These calculated values have been blurred a little, so none is exact

| crystal | space group | system | method | complex binding energy ((Si_Al-Si_Al)^{+2} formed from Si_Al^{+1} + Si_Al^{+1}, positive means attraction) [eV] |
|---|---|---|---|---|
| α-Al2O3 | R-3c | Si on Al's site next to Si on Al's site | approximate hybrid DFT (HSE06) | -0.61 |